Estimated by a model fitted to DFT

HfO2 in Pca21, Hf-on-O substitution and the La-on-Hf substitution side by side / estimated HSE06 (remark: shallow levels aren't counted) / +1/0 charge-state transition energy above the VBM: 3.9 eV
4H-SiC, As_C-Zn_C complex / surrogate HSE06 (remark: shallow levels aren't counted) / ε(+1/0) referenced to the valence band edge: 0.97 eV
HfZrO4 in Pc, P-on-Hf substitution adjacent to Ga at a site normally held by Zr, an ordered alloy / estimated HSE06 (remark: shallow levels aren't counted) / ε(-2/-4) − E_V: 5.09 eV